Estimated by a model fitted to DFT

According to surrogate r2SCAN+rVV10, P6/mmm TiB2(10-12) on P6_3/mmc SrAgP(10-10) (remark: this method failed a lab check: work of separation) has a work of separation per unit area of 2.12 J m⁻². According to surrogate r2SCAN+rVV10, Pnma Ni2Si(001) on Fm-3m Pb(100) has a work of separation per unit area of 1.94 J m⁻².